# Estimates from a network trained on simulations for real and hypothetical materials (not simulated directly)

crystal  space group  method  electrical resistivity times electron MFP [×10⁻¹⁶ Ω m²]
ZrGa3NiAg3  Pmm2  ML-r²SCAN  16